Formula & Space group & Functional & Remark & ω_max(Γ) [cm-1] \\
\hline
Al2(SeO3)3 & P63/m & ML-r2SCAN+U & without LO-TO splitting & 952 \\
K2Sn2S3 & I213 & ML-r2SCAN+rVV10 & without LO-TO splitting & 325 \\
MnV3O8 & Cc & ML-r2SCAN+U & without LO-TO splitting & 916 \\
CaY2Te4 & Cmcm & ML-r2SCAN+rVV10 & without LO-TO splitting & 211 \\
NbSF3 & Cmcm & ML-r2SCAN+rVV10 & without LO-TO splitting & 690 \\
ErPaO4 & P4/mmm & ML-r2SCAN meta-GGA & without LO-TO splitting & 599 \\
TlAgTiS3 & Cmcm & ML-r2SCAN meta-GGA & without LO-TO splitting & 348 \\
Cr2MoO6 & P321 & ML-r2SCAN+U & without LO-TO splitting & 800 \\
Rb2Tm2B2TeO10 & C2/m & ML-r2SCAN meta-GGA & without LO-TO splitting & 1385 \\
Ta10Nb2Hg3C8 & P6_3/mmc & ML-r2SCAN meta-GGA & without LO-TO splitting & 722 \\
Th2C2Se & C2/c & ML-r2SCAN meta-GGA & without LO-TO splitting & 1212 \\
Mg2MnTiO6 & R3 & ML-r2SCAN+U & without LO-TO splitting & 731 \\
Sr2Mn2Cu2TeO10 & Cm & ML-r2SCAN+U & without LO-TO splitting & 710 \\
V2PH3Pt3S10O5 & P-1 & ML-r2SCAN meta-GGA & without LO-TO splitting & 3247 \\
lanthanum(III) telluride & C2/m & ML-r2SCAN+rVV10 & without LO-TO splitting & 149 \\
MgSr7Ga4Nb4O24 & P-4 & ML-PBE0 & without LO-TO splitting & 854 \\
CsCuTiSeS2 & Pnma & ML-r2SCAN+rVV10 & without LO-TO splitting & 387 \\
Ba2Ag2ZrSe5 & C2/m & ML-r2SCAN meta-GGA & without LO-TO splitting & 208 \\
Ba2Si2O5(OH)2·H2O & Fdd2 & ML-r2SCAN meta-GGA & without LO-TO splitting & 3181 \\
LaVSi3 & P63/mmc & ML-r2SCAN meta-GGA & without LO-TO splitting & 422 \\
K4TaNb3O8F8 & P2/c & ML-r2SCANh & without LO-TO splitting & 952 \\
Ca21HfMg3MnCo2 & Fm-3m & ML-r2SCAN meta-GGA & without LO-TO splitting & 233 \\
La2YGaO6 & P-1 & ML-r2SCAN meta-GGA & without LO-TO splitting & 654 \\
TlV3O8 & P2/c & ML-r2SCAN+rVV10 & without LO-TO splitting & 1045 \\
ordered OsGa0.5Al1.5 & Amm2 & ML-r2SCAN meta-GGA & without LO-TO splitting & 452 \\
Be2ZnCdTe4 & P1 & ML-r2SCAN meta-GGA & without LO-TO splitting & 460 \\
BaRuS5 & R-3c & ML-r2SCAN meta-GGA & without LO-TO splitting & 481 \\
CuInTeS & Cc & ML-r2SCAN meta-GGA & without LO-TO splitting & 291 \\
C7H6VFO3 & C2/c & ML-r2SCAN+rVV10 & without LO-TO splitting & 3155 \\
Fe6RhIr & P4/mmm & ML-r2SCAN meta-GGA & without LO-TO splitting & 302 \\
CuMnCrS4 & Imma & ML-r2SCAN meta-GGA & without LO-TO splitting & 391 \\
Ag2Mn3(As2O7)2 & Cmcm & ML-r2SCAN+U & without LO-TO splitting & 896 \\